These calculated values have been blurred a little, so none is exact

approximate HSE06 predicts that Mg on Hf's site next to W on Hf's site in monoclinic HfO2 (P21/c) (remark: the host may rearrange around Mg_Hf–W_Hf(+2)) has a +2/0 thermodynamic level (from VBM) of 0.75 eV.

approximate HSE06 gives the V_O defect as a nearest neighbour of C on the O sublattice in β-Ga2O3 (remark: the host may rearrange around C_O–v_O(+4); the host may rearrange around C_O(+2)) a complex binding energy, C_O(+2) + v_O(+2) → C_O–v_O(+4) of -0.69 eV.

approximate HSE06 predicts that one Na atom in an interstitial position immediately neighbouring the In-on-Si substitution in diamond cubic Si (Fd-3m) has a binding energy of the 0 complex of 0.82 eV.

approximate HSE06 predicts that a nearest-neighbor pair of zirconium in place of one aluminum atom and lanthanum in place of one aluminum atom in α-Al2O3 (R-3c) has a ε(+1/0) referenced to the valence band edge of 6.24 eV.

approximate HSE06 predicts that N substituting for C and an interstitial N atom on neighbouring sites in 4H-SiC (remark: N_i can rearrange into a lower defect) has a binding energy (positive if they attract) (Fermi level at the conduction band's bottom) of 1.64 eV.